Values estimated by a neural network for possibly hypothetical materials:

When the Ir–Nb antisite pair in IrNbSi (P-62m, no. 189) (charge: 0) is calculated with ML-r²SCAN, the defect formation energy E_form of a closely spaced antisite pair is 2.45 eV. When the Ti–Ca antisite pair in Ti2Ca5N6 (P1, no. 1) (charge: 0) is calculated with ML-r²SCAN, the defect formation energy E_form of a closely spaced antisite pair is 2.11 eV.